Output of a DFT surrogate for possibly hypothetical materials (not calculations)

With ML-r²SCAN, averaged at 300 K, over all directions, we obtain for AlP2RhO8 [C2/m] a mean hole effective mass mh* of 3.5 m_0.

Calculations on NaLiMnSe2 [P3m1] with ML-DFT (r2SCAN) yield a hole mass of 1.57 m_0.